Task: estimate the ML-r²SCAN+rVV10 with HSE06 band edges result for a hydrogen interstitial (H_i) in Br1 Cd1 Hg1 Sb1 (Pmma) (in the growth environment that most promotes this defect) (remark: further charges may be stable).
Answer: ΔE_f(q = -1) with the Fermi energy at the VBM 2.5 eV